Neural-network predictions for known or invented materials (not calculations):

ML-HSE gives Cd7SnSi8As4P12 (#1) an estimated Eg of 0.72 eV.
ML-HSE predicts that Ba2Mg2Cd2B3Sb4N3 (P-1) has an estimated Eg of 1.03 eV.